# Predictions of a model fitted to DFT for possibly hypothetical materials

NbH2 on AlGaN2(10-10) / ML-r²SCAN / interfacial energy 1.24 J m-2
PtPb4/Ga2AsSb(001) contact / ML-r²SCAN / interfacial energy 0.52 J m-2
CuZn/ZnTe(001) contact / ML-r²SCAN / interfacial energy 1.01 J m-2
ScGa2 on 4H-SiC(000-1) / ML-r²SCAN / interfacial energy 1.49 J m-2